Calculated results with some random noise added

formula; symmetry; case; theory; remark; result
InGaZnO4; P2/m; Mg replacing a Zn atom next to N substituting for O, an ordered alloy; approximate HSE06; "Mg_Zn–N_O(+5) has rearranged away from the named sites; Mg_Zn–N_O(+5) may not be converged; N_O(+5) may not be converged"; binding energy (positive if they attract) (Mg_Zn(0) + N_O(+5) → Mg_Zn–N_O(+5)) -0.71 eV
SnO2; P42/mnm; La migration by the vacancy mechanism, rutile, on Sn's site, paired with a vacancy of Sn, charge -5; approximate r2SCAN; The guest and the vacancy have formal charges of one sign, so they may repel, and be kept together only by the definition; migration barrier (along [0 0 1]) 3.2 eV
Y2O3; -; N on the O site paired with a O vacancy [-1], bixbyite; approximate HSE06; At the highest saddle the closed shell isn't the lowest electronic state; rate-limiting migration barrier (in all three dimensions) 2.45 eV
HfO2; Pca21; F on the O sublattice paired with substitutional N on the O site at nearest-neighbour distance; approximate HSE06; -; energy lowering upon pairing, F_O(+1) + N_O(-1) → F_O–N_O(0) 0.09 eV
baddeleyite (ZrO2); -; La at a Zr site next to Sc substituting for Zr; approximate HSE06; the host may rearrange around La_Zr–Sc_Zr(0); E(0/-2) − E_VBM 1.36 eV
β-Ga2O3; -; Hf on the Ga sublattice with a single N atom replacing O as its nearest neighbour; approximate HSE06; -; fixed-charge binding energy (q = +2) -1.02 eV
cubic GaAs; -; 1NN complex of one Be atom in place of a host Ga atom with S occupying one As site; approximate HSE06; -; binding energy (positive if they attract) (Fermi level at mid-gap) 0.63 eV
Hf0.5Zr0.5O2 in hafnia's polar orthorhombic form, with Hf and Zr in alternate (001) planes; -; first-neighbour pair formed by W substituting for Hf and C occupying one O site; approximate HSE06; -; binding energy (positive if they attract) (C_O(-2) + W_Hf(+2) → C_O–W_Hf(0)) 3.45 eV
silicon; -; Ni_i defect and one Ge atom in place of a host Si atom side by side; approximate HSE06; Ge_Si–Ni_i(+1) is lower with its parts further apart; binding energy for Ge_Si(0) + Ni_i(0) + h⁺ → Ge_Si–Ni_i(+1) 0.23 eV
BN; F-43m; single S atom replacing N in the first coordination shell of a single C atom replacing N; approximate HSE06; -; binding energy for C_N(0) + S_N(+1) → C_N–S_N(+1) 0.57 eV
4H-SiC; -; one N atom in an interstitial position with an extra C atom between lattice sites as its nearest neighbour; approximate HSE06; N_i can rearrange into a lower defect; reaction energy gain for C_i(+1) + N_i(0) → C_i–N_i(+1) 4.6 eV
sapphire (Al2O3); -; Mg_Al substitutional defect and C at a site normally held by Al side by side; approximate HSE06; -; binding energy (attraction positive) for C_Al(-1) + Mg_Al(-1) → C_Al–Mg_Al(-2) -0.42 eV
hafnon, HfSiO4; -; substitutional P on the Si site and an interstitial H atom side by side; approximate HSE06; -; binding energy at E_F = mid-gap -0.27 eV
bixbyite In2O3; Ia-3; Al on In's site next to N on O's site; approximate HSE06; -; binding energy (positive if they attract) (Al_In(0) + N_O(+1) → Al_In–N_O(+1)) 0.4 eV
wurtzite GaN; -; Mn on the Ga site next to a vacant N site; approximate HSE06; -; E_C − ε(0/-1) -0.02 eV
wurtzite AlN; -; nearest-neighbour configuration of the Be_Al substitutional defect and an empty Al lattice site; approximate HSE06; "Be_Al–v_Al(+2) can rearrange into a lower defect; the host may rearrange around Be_Al–v_Al(+2); Be_Al–v_Al(+1) can rearrange into a lower defect; the host may rearrange around Be_Al–v_Al(+1); Be_Al–v_Al can rearrange into a lower defect"; transition level below conduction band (+2/+1) 5.17 eV
cubic BAs; F-43m; boron vacancy beside an arsenic vacancy; approximate HSE06; "v_As–v_B can rearrange into a lower defect; v_As(-1) can rearrange into a lower defect"; binding energy associated with v_As(-1) + v_B(-2) → v_As–v_B(-3) 1.86 eV
alpha-CaF2; -; nearest-neighbor pair of a vacancy on the fluorine site and a vacancy on the calcium site; approximate HSE06; "the host may rearrange around v_Ca–v_F(+2); a lower state of v_Ca–v_F(+2) may be missing; the host may rearrange around v_Ca–v_F(+1)"; ε(+2/+1) referenced to the valence band edge 0.99 eV
alpha-quartz SiO2; P3221; Zr atom occupying a Si site beside Mg at a Si site; approximate HSE06; "Mg_Si–Zr_Si(0) has rearranged away from the named sites; the host may rearrange around Mg_Si–Zr_Si(0); the host may rearrange around Mg_Si(0)"; fixed-charge binding energy for Mg_Si(0) + Zr_Si(0) → Mg_Si–Zr_Si(0) 2.36 eV
ZnO; P63mc; interstitial Ge atom carrying total charge +2, wurtzite; approximate HSE06; In r2SCAN a form with the displaced host atom further from the guest, or the host further rearranged, lies up to 0.3 eV below the lowest compact form; migration barrier (within the (0 0 1) plane) 0.79 eV
zinc-blende CdTe; F-43m; first-neighbour pair formed by the P-on-Te substitution and one P atom in place of a host Te atom; approximate HSE06; -; fixed-charge binding energy (q = -2) -0.63 eV
diamond; -; As on C's site next to N on C's site; approximate HSE06; -; charge-conserving binding energy for As_C(+1) + N_C(0) → As_C–N_C(+1) 0.53 eV
Si3N4; P63/m; Zn_i, q = +2, β-phase; approximate r2SCAN; The lowest form's or the saddle's largest moves, in the smaller cell and then in HSE06, add up to over 0.8 Å, so HSE06's value is less sure; migration barrier (along [0 0 1]) 0.53 eV
zinc-blende ZnS; -; S vacancy; approximate HSE06; -; -1/-2 ionization level above the VBM 2.99 eV
hexagonal La2O3; P-3m1; Al atom occupying a La site; approximate HSE06; -; +1/0 charge-state transition energy above the VBM 0.73 eV
bixbyite Sc2O3; -; silicon replacing a scandium atom beside a F_O substitution; approximate HSE06; -; binding energy for F_O(+1) + Si_Sc(-1) → F_O–Si_Sc(0) 0.78 eV
zinc-blende AlAs; -; Ge_Al with a neighbouring V_Al in charge state -2; approximate r2SCAN; -; kinetic barrier to long-range diffusion (in all three dimensions) 1.7 eV
zinc-blende GaSb; -; interstitial Ca atom with charge +2; approximate r2SCAN; -; hopping barrier for long-range diffusion (in all three dimensions) 1.51 eV
diamond-cubic Ge; Fd-3m; 1NN complex of one P atom in place of a host Ge atom with the P_Ge substitutional defect; approximate HSE06; -; ε(+1/0) − E_V 0.48 eV
zinc-blende SiGe; -; V_Si-H_i pair, an ordered alloy; approximate HSE06; -; energy lowering upon pairing, v_Si(0) + H_i(+1) → v_Si–H_i(+1) 1.12 eV